Output of a DFT surrogate for materials that may not exist (not simulated directly):

At the ML-r2SCAN+rVV10 level, non-crystalline (SiO2)0.554(K2O)0.23(B2O3)0.122(CaO)0.095 (remark: a learned potential made the glass) shows a formation energy of -2.76 eV/atom.

At the ML-r2SCAN+rVV10 level, non-crystalline (ZnO)0.523(MgO)0.314(Ta2O5)0.14(Nb2O5)0.023 (remark: a learned potential made the glass) shows a formation energy of -2.49 eV/atom.

At the ML-r2SCAN+rVV10 level, non-crystalline (SnO2)0.54(TiO2)0.46 (remark: a learned potential made the glass) shows a formation energy of -2.48 eV/atom.

According to ML-r2SCAN+rVV10, non-crystalline (Ta2O5)0.695(TeO2)0.305 (remark: a learned potential made the glass) has a formation energy of -2.71 eV/atom.

According to ML-r2SCAN+rVV10, non-crystalline (ZrO2)0.883(La2O3)0.117 (remark: a learned potential made the glass) has a formation energy of -3.71 eV/atom.

According to ML-r2SCAN+rVV10, amorphous Ti63Si37 oxide (remark: a learned potential made the glass) has a formation energy of -3.15 eV/atom.

According to ML-r2SCAN+rVV10, non-crystalline (Ta2O5)0.835(ZrO2)0.165 (remark: a learned potential made the glass) has a formation energy of -3.08 eV/atom.

According to ML-r2SCAN+rVV10, non-crystalline Si79C21 (density 2.481 g/cm³) (remark: a learned potential made the glass) has a formation energy of 0.26 eV/atom.

At the ML-r2SCAN+rVV10 level, non-crystalline Hf0.94Zr0.06O1.15N0.567 (remark: a learned potential made the glass) shows a formation energy of -3.03 eV/atom.

At the ML-r2SCAN+rVV10 level, non-crystalline (SiO2)0.626(SnO2)0.275(Ga2O3)0.099 (remark: a learned potential made the glass) shows a formation energy of -2.44 eV/atom.

According to ML-r2SCAN+rVV10, non-crystalline Ti0.44Ba0.4B0.16O0.729N0.528 (remark: a learned potential made the glass) has a formation energy of -2.42 eV/atom.

At the ML-r2SCAN+rVV10 level, amorphous Si24As9Se67 (remark: a learned potential made the glass) shows a formation energy of -0.30 eV/atom.

At the ML-r2SCAN+rVV10 level, amorphous Zn59Se27Ga14 oxide (remark: a learned potential made the glass) shows a formation energy of -1.58 eV/atom.

According to ML-r2SCAN+rVV10, non-crystalline La74Ge21N5 (at.%, density 2.412 g/cm³) (remark: a learned potential made the glass) has a formation energy of -0.41 eV/atom.

At the ML-r2SCAN+rVV10 level, non-crystalline ZnO0.344N0.438 (remark: a learned potential made the glass) shows a formation energy of -0.66 eV/atom.

At the ML-r2SCAN+rVV10 level, non-crystalline Si87N4O3H6 (at.%, density 1.472 g/cm³) (remark: a learned potential made the glass) shows a formation energy of 0.21 eV/atom.